Machine-learning estimates, not calculations

At the ML-predicted r2SCAN+rVV10 level, P63/mmc Ti3Al(10-10) on P-3m1 CaZn2As2(0001) (remark: this method failed a lab check: work of separation) shows a separation work of 2.5 J/m².